Estimated by a model fitted to DFT

According to surrogate HSE06, the V_Sr-N_i pair in tetragonal SrTiO3 has a neutral-state association energy of 3.65 eV.

At the ML-predicted HSE06 level, a complex of the Sn_Cd substitutional defect and the Ag-on-Cd substitution at nearest-neighbour separation in zinc-blende CdTe (remark: shallow levels aren't counted) shows a transition level above valence band (+1/-1) of 1.18 eV.

According to surrogate HSE06, a Mn interstitial next to a vanadium interstitial in gallium nitride has an association energy (> 0 is attractive) for neutral defects of 1.22 eV.

According to surrogate HSE06, substitutional W on the Zr site with substitutional Ba on the Zr site as its nearest neighbour in monoclinic ZrO2 has an energy gain upon Ba_Zr(0) + W_Zr(+2) → Ba_Zr–W_Zr(+2) of 0.26 eV.

At the ML-predicted HSE06 level, a vanadium interstitial neighboring a substitutional Sn impurity at the Sc site in cubic Sc₂O₃ in Ia-3 shows a binding energy (positive if they attract) (Sn_Sc(+1) + vanadium_i(0) → Sn_Sc–vanadium_i(+1)) of 0.81 eV.

At the ML-predicted HSE06 level, B at a W site next to Mo substituting for W in bulk 2H-WSe2 shows a binding energy at E_F = the valence band's top of 0.02 eV.

At the surrogate HSE06 level, Nb on B's site next to interstitial Ni in zinc-blende BAs shows an energy lowering upon pairing, Nb_B(0) + Ni_i(0) → Nb_B–Ni_i(0) of 0.27 eV.

At the ML-predicted HSE06 level, an interstitial F atom adjacent to La at a site normally held by Al in α-Al2O3 shows a binding energy (positive if they attract) (Fermi level at the conduction band's bottom) of 0.66 eV.